Values estimated by a neural network for materials that may not exist

compound; theory; remark; ρ [g/cm^3]
amorphous Sb52Ge21S27; ML-r2SCAN+rVV10; a learned potential made the glass; 5.1
glassy Si–Zr–Ca–O–N (29.1 at.% Si, 5.8 at.% Zr, 3.9 at.% Ca, 36.1 at.% O and 25.1 at.% N); ML-r2SCAN+rVV10; a learned potential made the glass; 3.2
amorphous Sn62Sb19In19 oxide; ML-r2SCAN+rVV10; a learned potential made the glass; 6.5
amorphous Te89Al11 oxide; ML-r2SCAN+rVV10; a learned potential made the glass; 5.4
glassy Ta₁₉.₆Nb₇.₃Y₂.₃O₇₀.₈; ML-r2SCAN+rVV10; a learned potential made the glass; 6.5
glassy Si₁₉.₄Al₁₁.₆Ti₄.₂O₆₄.₇; ML-r2SCAN+rVV10; a learned potential made the glass; 2.6
amorphous Ta49Ti28Cu23 oxide; ML-r2SCAN+rVV10; a learned potential made the glass; 6.5
amorphous Si90Zr10 oxynitride with 47% N; ML-r2SCAN+rVV10; a learned potential made the glass; 3.0
glassy Ta₂₁.₈P₄.₇Al₂.₉O₇₀.₆; ML-r2SCAN+rVV10; a learned potential made the glass; 6.2
melt-quenched amorphous WZrSiB (atomic ratio W:Zr:Si:B = 66:9:9:16); ML-r2SCAN meta-GGA; a learned potential made the glass; 15.0
glassy Mg₂₆.₈Al₁₁.₈Zn₈.₅O₅₂.₉; ML-r2SCAN+rVV10; a learned potential made the glass; 3.4
glassy GeSeS (atomic ratio Ge:Se:S = 12:41:47); ML-r2SCAN+rVV10; a learned potential made the glass; 3.2
glassy GePTeSe (atomic ratio Ge:P:Te:Se = 26:11:37:26); ML-r2SCAN+rVV10; a learned potential made the glass; 4.8
amorphous Hf53Si41Nb6 oxide; ML-r2SCAN+rVV10; a learned potential made the glass; 6.0
amorphous Zn59Ti31Ga10 oxide; ML-r2SCAN+rVV10; a learned potential made the glass; 5.0
melt-quenched amorphous CoZrB (atomic ratio Co:Zr:B = 62:25:13); ML-r2SCAN meta-GGA; a learned potential made the glass; 7.8